Machine-learning estimates, not calculations

Within surrogate r2SCAN+rVV10, the Tc(0001)/GaAs(111)B interface (remark: this method failed a lab check: work of separation) is found to have an interface separation energy of 2.99 J m⁻².

Within surrogate r2SCAN+rVV10, the MgAg(100)/CsPbF3(100) interface (remark: this method failed a lab check: work of separation) is found to have an interface separation energy of 1.03 J m⁻².

Within surrogate r2SCAN+rVV10, the Cs2S(001)/MgSiAs2(110) interface is found to have an interface separation energy of 0.55 J m⁻².

Ba(110) on β-gallia-type Ga2O3(100) was studied in surrogate r2SCAN+rVV10 (remark: this method failed a lab check: a work of adhesion's change between two substrates), where its work of interfacial separation per unit area equals 1.21 J m⁻².

the LaNbO4(010)/hexagonal GaN(11-20) interface was studied in surrogate r2SCAN+rVV10, where its interface separation energy equals 2 J m⁻².

V(110) on CaF2(110) was studied in surrogate r2SCAN+rVV10 (remark: this method failed a lab check: a work of adhesion's change between two substrates), where its work of interfacial separation per unit area equals 0.7 J m⁻².

the TiIr3(110)/SrSn(111) interface was studied in surrogate r2SCAN+rVV10, where its interface separation energy equals 3.07 J m⁻².

Re(0001) on PtCoO2(01−12) was studied in surrogate r2SCAN+rVV10 (remark: this method has passed no lab check, and failed one on pairs that react), where its work of interfacial separation per unit area equals 3.13 J m⁻².

Within surrogate r2SCAN+rVV10, the Hf5Ge3(10-11)/CoAl(110) interface is found to have an interface separation energy of 3.32 J m⁻².

Within surrogate r2SCAN+rVV10, Ti(0001) on α-cristobalite-type SiO2(101) (remark: this method failed a lab check: a work of adhesion's change between two substrates) is found to have a work of interfacial separation per unit area of 1.77 J m⁻².

Within surrogate r2SCAN+rVV10, the monoclinic MoO2(010)/ZnSnF6(01-12) interface (remark: this method failed a lab check: work of separation) is found to have an interface separation energy of 0.88 J m⁻².

the t-ZrO2(001)/KF(100) interface was studied in surrogate r2SCAN+rVV10, where its interface separation energy equals 0.74 J m⁻².

Within surrogate r2SCAN+rVV10, the ZrGe2(010)/Ra(110) interface is found to have an interface separation energy of 1.99 J m⁻².

the Mo3Al2C(100)/V3Ge(100) interface was studied in surrogate r2SCAN+rVV10, where its interface separation energy equals 4.87 J m⁻².

Within surrogate r2SCAN+rVV10, the Nb4AlC3(0001)/InAs(111)A interface (remark: this method failed a lab check: work of separation) is found to have an interface separation energy of 3.05 J m⁻².

Within surrogate r2SCAN+rVV10, the AlTi4N3(0001)/TmTl(100) interface is found to have an interface separation energy of 3.32 J m⁻².

Within surrogate r2SCAN+rVV10, R-3m LaCuO2(01-12) on R-3 CaSnO3(01-12) is found to have an interface separation energy of 1.1 J m⁻².

Within surrogate r2SCAN+rVV10, Cmcm ScGe(010) on Ibam SiSe2(010) (remark: this method failed a lab check: work of separation) is found to have an interface separation energy of 0.57 J m⁻².

Within surrogate r2SCAN+rVV10, the PdCoO2(01-12)/AlAs(110) interface (remark: this method failed a lab check: work of separation) is found to have an interface separation energy of 1.27 J m⁻².

Within surrogate r2SCAN+rVV10, C2/m Ni3Sn4(001) on Pmmm KAuO2(010) (remark: this method failed a lab check: work of separation) is found to have an interface separation energy of 0.35 J m⁻².

the hexagonal Co(0001)/ZnCN2(110) interface was studied in surrogate r2SCAN+rVV10 (remark: this method failed a lab check: work of separation), where its interface separation energy equals 0.96 J m⁻².

the Ti5Te4(100)/Ag(111) interface was studied in surrogate r2SCAN+rVV10, where its interface separation energy equals 0.71 J m⁻².

Pt(111) on VB(101) (CrB structure) was studied in surrogate r2SCAN+rVV10 (remark: this method has passed no lab check, and failed one on pairs that react), where its work of interfacial separation per unit area equals 4.55 J m⁻².

Within surrogate r2SCAN+rVV10, P4/mmm FePt(100) on Fm-3m Co2MnGe(100) is found to have an interface separation energy of 5.18 J m⁻².